compound & space group & method & shear modulus [GPa] \\
\hline
BaIn2O4 & Fd-3m & ML-DFT (r2SCAN) & 24.9 \\
BaMn5Bi4 & C2/m & ML-r²SCAN+rVV10 & 18.0 \\